Estimates for ideal, clean interfaces

Crystal & Functional & Remark & Result \\
\hline
Zr-terminated SrZrO$_3$ (010) covered by CuAu (101) & ML-predicted r²SCAN+rVV10 & this method failed a lab check: a work of adhesion's change between two substrates & interface separation energy 1.08 J/m² \\
WC (10$\bar{1}$0)/Cr$_3$C$_2$ (100) interface & ML-predicted r²SCAN+rVV10 & - & work of separation per unit area 5.52 J/m² \\
Hf$_2$Si (211)/HfSi$_2$ (021) interface & ML-predicted r²SCAN+rVV10 & - & work of separation per unit area 3.24 J/m² \\
Pd (110)/LaRhO$_3$ (001) interface & ML-predicted r²SCAN+rVV10 & this method failed a lab check: work of separation & work of separation per unit area 2.18 J/m² \\